# Surrogate-model predictions for real and hypothetical materials (not first-principles results)

Sr2Si4InGe3 (P-4m2)
functional: ML-r²SCAN
imaginary part of the interband dielectric function at 0.75 eV: 28

Ni5GeAl2 (I4/mmm)
functional: ML-r²SCAN
imaginary part of the interband dielectric function at 0.75 eV: 45